We used a machine-learned model to estimate what the named method would give for every value below; these are not calculations or measurements. Some random noise has been added.

For the interstitial detachment energy (cost of moving the added interstitial far from the cluster, all species neutral) of titanium at an interstitial site trapped by a complex of one vacancy and one Ge on adjoining lattice sites in diamond cubic Si, ML-DFT-HSE06 yields 3.11 eV.
For the vacancy-dopant cluster NC3V in diamond cubic Si (Fd-3m) (remark: all defects neutral), the ML-DFT-HSE06 cumulative binding energy is 4.4 eV.
For reference, the ML-DFT-HSE06 Eb (energy cost of separating the pair) for neutral defects for the B_i–Na_Si pair in diamond cubic silicon (Fd-3m) is 4.8 eV.
The short answer is that the ML-DFT-HSE06 pair binding energy (isolated defects minus complex) for neutral defects for a complex of F at the Si position and Br at the Si position in zinc-blende Si0.5Ge0.5 (chemically ordered alloy) is 1.86 eV.
